Output of a DFT surrogate for known or invented materials

[ML-r²SCAN] SrZnO2 (space group #166): m_h* = 2.1 m_e
[ML-r²SCAN+rVV10] C12H17ClRu3O6 (space group Fdd2): m_h* = 22 m_e